compound & space group & method & interband contribution to ε$_{2}$ at 1.25 eV \\
\hline
La$_{4}$PdPt & P4/mmm & ML-r²SCAN & 29 \\
Ho$_{4}$PdTeSe$_{2}$ & P2/m & ML-r2SCAN+rVV10 & 13 \\
Ni5GaAs2 & Immm & ML-r²SCAN & 31 \\
BaCu$_{7}$P$_{4}$Au & P4/mmm & ML-r²SCAN & 13 \\
Mg2HfTa3N6 & C2/m & ML-r²SCAN & 17 \\
ScCuAgGa & Pmmm & ML-r²SCAN & 21 \\
Pd$_{5}$S$_{2}$ & C2/c & ML-r2SCAN+rVV10 & 27 \\
Lu2Ni2Cu & Immm & ML-r²SCAN & 28 \\
ZrTaNbRu$_{4}$Rh$_{2}$ & I4/mmm & ML-r²SCAN & 32 \\
CaPd & Pm-3m & ML-r²SCAN & 30 \\
Ti$_{2}$NiBe$_{8}$ & Cm & ML-r²SCAN & 30 \\
InNbO$_{3}$ & Pm-3m & ML-r²SCAN & 5.2 \\
Zr$_{5}$C$_{4}$ & C2/m & ML-r²SCAN & 17 \\
Ho6Al20Fe2Rh7 & Pmc21 & ML-r²SCAN & 28 \\
Y$_{2}$Pt$_{4}$AlSi$_{3}$ & P-4m2 & ML-r²SCAN & 18 \\
Hf$_{2}$Sc$_{2}$CoNi$_{2}$P$_{4}$ & P-3m1 & ML-r²SCAN & 24 \\
Zr$_{5}$SbP$_{2}$ & I4/mcm & ML-r²SCAN & 31 \\
Sr$_{3}$Nb$_{2}$Cu$_{2}$Ge$_{6}$ & C2/m & ML-r²SCAN & 19 \\
YMg & Pm-3m & ML-r²SCAN & 22 \\
Ca$_{2}$IrPt$_{3}$Si$_{4}$ & P-4m2 & ML-r²SCAN & 31 \\
Y$_{2}$PtRh$_{2}$ & P321 & ML-r²SCAN & 30 \\
Ca$_{2}$InZn$_{3}$Mg$_{4}$ & P-4m2 & ML-r2SCAN+rVV10 & 18 \\
SrSc5CuIr4 & P3 & ML-r²SCAN & 32 \\
Th$_{4}$P$_{3}$ & Pm-3m & ML-r²SCAN & 25 \\